Machine-learning estimates, not calculations

- P6₃/mmc Pt₂Si₃(0001)/P4₁2₁2 TeO₂(110) interface: ML-estimated r2SCAN+rVV10 (remark: this method failed a lab check: work of separation) work of separation (WoS) 2.01 J m-2
- Fdd2 Ba3P4(110) on Fm-3m PbS(110): ML-estimated r2SCAN+rVV10 work of separation (WoS) 0.85 J m-2
- RuAl(110) in contact with SnO₂(110): ML-estimated r2SCAN+rVV10 (remark: this method failed a lab check: a work of adhesion's change between two substrates) interfacial cleavage energy 2.32 J m-2
- P6/mmm BaAg₅(10-10)/Fd-3m LiGa(100) interface: ML-estimated r2SCAN+rVV10 work of separation (WoS) 1.68 J m-2
- Fd-3m PrMg₂(100)/Pm-3m YbHg(110) interface: ML-estimated r2SCAN+rVV10 work of separation (WoS) 1.83 J m-2
- Cc Cu2GeSe3(010) on Fm-3m NaCl(110): ML-estimated r2SCAN+rVV10 work of separation (WoS) 0.5 J m-2
- Pm-3m ScRh₃(111)/R32 Ni₃S₂(10-11) interface: ML-estimated r2SCAN+rVV10 work of separation (WoS) 2.79 J m-2
- P6₃/mmc Zn(0001)/R-3m Sr₂NBr(10-14) interface: ML-estimated r2SCAN+rVV10 (remark: this method failed a lab check: work of separation) work of separation (WoS) 0.99 J m-2
- P63/mmc Zr(10-11) on Pnma YCuS2(100): ML-estimated r2SCAN+rVV10 (remark: this method failed a lab check: work of separation) work of separation (WoS) 1.87 J m-2
- P-3m1 SrMg2N2(0001) on P-3m1 MgI2(0001): ML-estimated r2SCAN+rVV10 work of separation (WoS) 0.21 J m-2
- P-3m1 TiSe₂(0001)/P6₃/mmc Hf(10-10) interface: ML-estimated r2SCAN+rVV10 work of separation (WoS) 2.29 J m-2
- Mg(0001) in contact with corundum-structured Ga₂O₃(11−20): ML-estimated r2SCAN+rVV10 (remark: this method failed a lab check: a work of adhesion's change between two substrates) interfacial cleavage energy 2.32 J m-2
- Pm-3m FeNi₃(111)/Im-3m Li(111) interface: ML-estimated r2SCAN+rVV10 work of separation (WoS) 2.27 J m-2
- P-3m1 Co₂AlSi₂(11-20)/P6/mmm NdGa₂(10-11) interface: ML-estimated r2SCAN+rVV10 work of separation (WoS) 2.48 J m-2
- Ni(111) in contact with V₂C(110): ML-estimated r2SCAN+rVV10 (remark: this method has passed no lab check, and failed one on pairs that react) interfacial cleavage energy 4.24 J m-2
- Fm-3m ThGe(100)/Pnnm In₄Te₃(010) interface: ML-estimated r2SCAN+rVV10 (remark: this method failed a lab check: work of separation) work of separation (WoS) 0.66 J m-2